Estimates, from a fitted model

# ML-estimated work function [electronvolts]; ML-estimated volume per atom [Å³]; ML-estimated thermal conductivity [W/(m K)]
TbTeCl: 4.63 28.5 1.43
Ba0.85Sr0.15B6: 3.30 11.15 22.0
La<sub>1.12</sub>Sr<sub>1.88</sub>Ba<sub>2</sub>O<sub>7</sub>: 3.48 17.81 1.22
SnAs<sub>2</sub>Se<sub>6</sub>: 5.19 26.3 1.25
Cu<sub>7</sub>PdS<sub>3</sub>O<sub>17</sub>: 6.20 12.14 2.63
Ge<sub>0.15</sub>Sn<sub>0.85</sub>As<sub>2</sub>S<sub>6</sub>: 5.26 24.4 1.77
Pt<sub>0.05</sub>Mo<sub>0.95</sub>: 4.57 15.48 39.7
TaBr<sub>2</sub>: 4.62 26.4 2.86
CsB<sub>8</sub> (#180): 2.50 10.98 33.0
Cu<sub>2</sub>H<sub>4</sub>IC<sub>6</sub>N<sub>5</sub>: 5.14 13.29 2.19
CrSbSe<sub>4</sub> (#12): 4.99 23.4 1.60
Dy<sub>0.02</sub>Ho<sub>0.98</sub>: 3.19 31.2 9.5
Yb<sub>2</sub>B: 2.55 24.2 6.3
NaSiIrS4: 5.02 20.8 2.52
Ge<sub>7</sub>Sb<sub>8</sub>Te<sub>19</sub>: 4.99 29.9 0.56
Ni<sub>0.15</sub>Pd<sub>0.85</sub>: 5.18 14.29 72
Er<sub>2</sub>Cd<sub>17</sub>: 4.13 21.7 34.3
La<sub>0.58</sub>Sr<sub>0.42</sub>B<sub>6</sub> (#221): 2.57 10.15 48.5
CuGa<sub>2</sub>S<sub>4</sub>: 5.80 19.81 3.14
Pt<sub>0.9</sub>Ti<sub>0.1</sub>: 5.55 14.97 35.5
CaC0.15B5.85: 2.93 10.07 23.7
CH<sub>6</sub>NZrCl<sub>3</sub>: 5.00 14.02 1.42
CrPSe<sub>4</sub>: 4.92 23.1 3.29
NbSe: 4.39 17.61 20.6
Pr<sub>0.1</sub>Sr<sub>0.9</sub>B<sub>6</sub>: 2.91 10.61 18.8
Cs2TeF6: 4.77 20.7 0.68
La<sub>0.11</sub>Sr<sub>0.89</sub>B<sub>6</sub>: 2.93 10.62 19.1
NiBa: 2.29 28.6 3.31
CePt<sub>3</sub>B<sub>0.8</sub>Sn<sub>0.2</sub>: 3.94 16.61 13.5
Mn<sub>0.05</sub>Re<sub>2.95</sub>B: 4.92 12.24 18.5
DyGa<sub>6</sub>: 4.02 19.07 21.1